{"formula": "AlN2Y", "sg": "Pna2_1", "xc": "ML-r2SCAN with independent particles and HSE06's gap", "Abbe coefficient": 21.6}
{"formula": "C4H3Br2NS", "sg": "P2_1/c", "xc": "ML-r2SCAN+rVV10 shifted to the HSE06 gap", "Abbe coefficient": 18.0}
{"formula": "O13P3PbSc3", "sg": "P2_1/m", "xc": "ML-r2SCAN+U shifted to the HSE06 gap", "Abbe coefficient": 43.8}
{"formula": "Ge3O9SnSr", "sg": "P-6c2", "xc": "ML-r2SCAN shifted to the HSE06 gap", "Abbe coefficient": 49.8}
{"formula": "Ba2HIO6", "sg": "P1", "xc": "ML-r2SCAN shifted to the HSE06 gap", "Abbe coefficient": 41.4}
{"formula": "Cs2C3HO3N3·2H2O", "sg": "Imm2", "xc": "ML-r2SCAN shifted to the HSE06 gap", "Abbe coefficient": 51.7}
{"formula": "RbLiSiTeS2", "sg": "C2/m", "xc": "ML-r2SCAN+rVV10 shifted to the HSE06 gap", "Abbe coefficient": 14.8}
{"formula": "BaIrO4Y", "sg": "Pnma", "xc": "ML-r2SCAN+U shifted to the HSE06 gap", "Abbe coefficient": 21.4}
{"formula": "Br4CaMn", "sg": "C2/m", "xc": "ML-r2SCAN+U+rVV10 shifted to the HSE06 gap", "Abbe coefficient": 32.1}
{"formula": "BaMg3Sn4O12", "sg": "Pm", "xc": "ML-r2SCAN shifted to the HSE06 gap", "Abbe coefficient": 35.6}
{"formula": "Br5KNa4", "sg": "Immm", "xc": "ML-r2SCAN shifted to the HSE06 gap + SOC", "Abbe coefficient": 36.2}
{"formula": "TlCuNiBr4", "sg": "I-4", "xc": "ML-r2SCAN+U+rVV10 shifted to the HSE06 gap", "Abbe coefficient": 9.9}
{"formula": "MgO6PbY2", "sg": "P4bm", "xc": "ML-r2SCAN shifted to the HSE06 gap", "Abbe coefficient": 22.4}
{"formula": "LiMgCl3", "sg": "Cmc21", "xc": "ML-r2SCAN+rVV10 shifted to the HSE06 gap", "Abbe coefficient": 51.0}
{"formula": "C12H18Cl2N2O2", "sg": "P-1", "xc": "ML-r2SCAN+rVV10 shifted to the HSE06 gap", "Abbe coefficient": 24.2}
{"formula": "C16H24Br4N2Zn", "sg": "P1", "xc": "ML-r2SCAN+rVV10 shifted to the HSE06 gap", "Abbe coefficient": 28.8}
{"formula": "Ag22C6N4O16P4Zn4", "sg": "P-1", "xc": "ML-r2SCAN+rVV10 shifted to the HSE06 gap", "Abbe coefficient": 10.5}
{"formula": "BBi2K9O27U6", "sg": "P-3m1", "xc": "ML-r2SCAN shifted to the HSE06 gap", "Abbe coefficient": 20.1}
{"formula": "AsCrO5Ra", "sg": "C2/c", "xc": "ML-r2SCAN+U shifted to the HSE06 gap", "Abbe coefficient": 28.5}
{"formula": "Ca2B2O5", "sg": "P21/c", "xc": "ML-r2SCAN shifted to the HSE06 gap", "Abbe coefficient": 66}
{"formula": "Co2H3NaO10Se2", "sg": "C2/m", "xc": "ML-r2SCAN shifted to the HSE06 gap", "Abbe coefficient": 45.1}
{"formula": "C9H9F3N2O3S", "sg": "P2_1", "xc": "ML-r2SCAN+rVV10 shifted to the HSE06 gap", "Abbe coefficient": 29.7}
{"formula": "RbNaWS4", "sg": "P21/m", "xc": "ML-r2SCAN+rVV10 shifted to the HSE06 gap", "Abbe coefficient": 7.5}
{"formula": "CaF8Li2Pb", "sg": "C2/m", "xc": "ML-r2SCAN shifted to the HSE06 gap", "Abbe coefficient": 48.2}
{"formula": "Nd5As4O12F3", "sg": "P2/c", "xc": "ML-r2SCAN shifted to the HSE06 gap", "Abbe coefficient": 34.8}
{"formula": "Ba2O5Te", "sg": "Cmcm", "xc": "ML-r2SCAN shifted to the HSE06 gap", "Abbe coefficient": 39.8}
{"formula": "SbF5", "sg": "Pmc21", "xc": "ML-r2SCAN+rVV10 shifted to the HSE06 gap", "Abbe coefficient": 72}
{"formula": "CsNbO6W", "sg": "Imma", "xc": "ML-r2SCAN shifted to the HSE06 gap", "Abbe coefficient": 17.7}
{"formula": "HgGa2F6", "sg": "Fd-3m", "xc": "ML-r2SCAN+rVV10 shifted to the HSE06 gap", "Abbe coefficient": 27.0}
{"formula": "Ca5ZnO6", "sg": "C2/m", "xc": "ML-r2SCAN shifted to the HSE06 gap", "Abbe coefficient": 38.7}
{"formula": "CdMg2O8PSb", "sg": "P2", "xc": "ML-r2SCAN shifted to the HSE06 gap", "Abbe coefficient": 50.1}
{"formula": "PH5", "sg": "I4/m", "xc": "ML-r2SCAN+rVV10 shifted to the HSE06 gap", "Abbe coefficient": 35.9}